Estimates, from a fitted model

For each compound: ML-estimated indentation hardness [GPa]; ML-estimated incompressibility [GPa]
Ti0.58W0.42C: 34, 310
AlAuSc3: 5.8, 90
La0.2Ho2.8NbO7: 9, 140
Fe7Hf6: 9, 160
V2.65Mn0.35Si: 12, 190
Al0.0255In0.8245Bi0.035Sb0.12Ir: 5.6, 170
AlMo2C (P63/mmc): 5.7, 210
RuSb3: 5.0, 100